Machine-learning estimates for possibly hypothetical materials (not calculations):

Calculations on Mg5Ga6O14 (space group Cmc21) with ML-DFT-r2SCAN yield an absolute infrared intensity of the most intense band of 1619 km/mol.
Calculations on Fe3 Ge4 Mn1 (space group Cm) with ML-DFT-r2SCAN yield a bulk modulus divided by modulus of rigidity of 1.5.
With ML-DFT-r2SCAN, we obtain for Sb1 Se4 Y6 (space group Cmcm) an imaginary part of the dielectric constant due to interband transitions at 5 eV of 6.4.
Calculations on In2 Ni3 (space group R-3m) with ML-DFT-r2SCAN yield a stiffness coefficient c11 of 223 GPa.
Calculations on I41/amd Sn(100) on P63/mmc MnBi(10-10) with ML-r2SCAN+rVV10 yield a contact potential difference (CPD) of -0.4 eV.
Calculations on a film of dizirconium silicide on CdZnTe2(001) with ML-r2SCAN with HSE06 band edges (remark: this method failed a lab check) yield a p-type barrier height of 0.8 eV.
Calculations on F-43m indium arsenide (110) on a R-3m KLaTe2(11-20) substrate, fit 2 with ML-r2SCAN+rVV10 yield an interface dipole (ID) of 0.9 eV.
With ML-DFT-r2SCAN, we obtain for Ba4Ag3Zn (space group Pmm2) a localised surface plasmon Q factor (−ε_1/ε_2) for 633 nm light of 0.8.
Calculations on Ge2 Se6 Sn1 (space group I-42d) with ML-DD-r2SCANH with spin-orbit coupling yield a smallest vertical gap relative to the band gap E_g, both from DD-r2SCANH of 0.03 eV.
Calculations on Al2 Co1 F10 Mn1 (space group C2/c) with ML-r2SCAN+U+rVV10 yield a vibrational free energy F_vib at T = 50 K of 62 meV atom⁻¹.
Calculations on As1 Br1 Cl2 (space group C2/m) with ML-r2SCAN with spin–orbit coupling yield a r2SCAN-calculated gap including spin-orbit effects of 3.0 eV.
With ML-r2SCAN shifted to the HSE06 gap, we obtain for O14 Pt1 Te3 W1 Zn2 (space group P1) a threshold energy for direct absorption of 1 per micrometer of 2.9 eV.